Estimated by a model fitted to DFT

Compound	Method	Remark	W_sep [J m-2]
P6₃/mmc Re(101̄0)/R3̄m Pt₃Te₄(0001)	ML-estimated r2SCAN+rVV10	-	2.06
Pm3̄m CoGa(110)/P3̄m1 CaI₂(0001)	ML-estimated r2SCAN+rVV10	this method failed a lab check: work of separation	0.25
P4/mmm BaNb₄O₆(001)/Pm3̄m Pd₃Sn(110)	ML-estimated r2SCAN+rVV10	-	1.63
Pmc2₁ AlGaN₂(100) [wurtzite (11-20)]/P4₂/mbc SeO₂(100)	ML-estimated r2SCAN+rVV10	-	1.05
Fd-3m YRh2(110) on R-3 Mo3Te4(01-12)	ML-estimated r2SCAN+rVV10	-	1.92
Pmmn TaNi3(100) on Fd-3m LaNi2(111)	ML-estimated r2SCAN+rVV10	-	3.39
Fm3̄m Co(100)/P4̄2₁m BaS₃(001)	ML-estimated r2SCAN+rVV10	this method failed a lab check: work of separation	2.8
P6₃/mmc WS₂(0001)/P4/nmm ThOS(001)	ML-estimated r2SCAN+rVV10	-	0.31
Cmcm NbB(010) on Pnma NiSi(011)	ML-estimated r2SCAN+rVV10	-	4.29
P3₁21 BiPO₄(0001)/Fm3̄m Rb₂TeCl₆(111)	ML-estimated r2SCAN+rVV10	-	0.36
P4/mmm FePt(001)/P6₃/mcm Hf₅Ge₃(101̄1)	ML-estimated r2SCAN+rVV10	-	4.31
C2/c LaNbO₄(110)/Fm3̄m CaF₂(111)	ML-estimated r2SCAN+rVV10	-	0.68
I4/mmm SrGa₄(112)/F4̄3m GaSb(100)	ML-estimated r2SCAN+rVV10	this method failed a lab check: work of separation	1.21
Pm3̄m YbIn(110)/Pm3̄m TiIr₃(111)	ML-estimated r2SCAN+rVV10	-	3.25
R3m CsGeI₃(112̄0)/F4̄3m CdS(110)	ML-estimated r2SCAN+rVV10	-	0.32
Pm3̄m YPt₃(111)/P4/mmm PdHg(110)	ML-estimated r2SCAN+rVV10	-	2.51